Machine-learning estimates, not calculations

Q: What does ML-r²SCAN+rVV10 give for hexagonal NbN(10-10) on trigonal La2O2S(0001) (remark: this method failed a lab check: work of separation)?
A: The work of separation per unit area is 0.83 J/m^2.

Task: estimate the ML-r²SCAN+rVV10 result for I4/mcm CuAl2(110) on I4/mcm W5Si3(110).
Answer: work of separation per unit area 3.45 J/m^2

Task: estimate the ML-r²SCAN+rVV10 result for fcc Au(100) on cubic BAs(100) (remark: this method failed a lab check: work of separation).
Answer: work of separation per unit area 2 J/m^2

Q: What does ML-r²SCAN+rVV10 give for bcc Mo(110) on hexagonal Ti2InN(0001)?
A: The work of separation per unit area is 5.2 J/m^2.